According to ML-r²SCAN+rVV10, a-Ge10Sb17Te9S64 (remark: a learned potential made the glass) has a formation energy per atom (E_form) of -0.12 eV atom⁻¹. According to ML-HSE06, monoclinic LaBi2O4Cl in No. 8 has a high-frequency dielectric constant ε∞ of 4.83. According to ML-r²SCAN+rVV10 with HSE06 band edges, cubic Na2Se(111) on trigonal ZrSe2(0001) has a valence band offset ΔEv (positive if lower in ZrSe2) of 0.20 eV. At the ML-r²SCAN+rVV10 level, monoclinic Rb2AuI in No. 11 shows an effective mass of a hole (m*h) of 1.72 mₑ. According to ML-r²SCAN+rVV10, rhombohedral Cs6OCl4 in No. 167 has an enthalpy of formation of -2.03 eV atom⁻¹. According to ML-r²SCAN, monoclinic Ca4Ta2O9 in No. 14 has a static dielectric constant ε0 of 26.2. According to ML-r²SCAN+rVV10 with HSE06 band edges, a Ta(110)/X1 oxyorthosilicate-structured La2SiO5(−101) stack has an n-type Schottky barrier height of 2.02 eV. According to ML-r²SCAN+rVV10, monoclinic Fr3ScS3 in No. 12 has a conduction-band effective mass of 0.56 mₑ.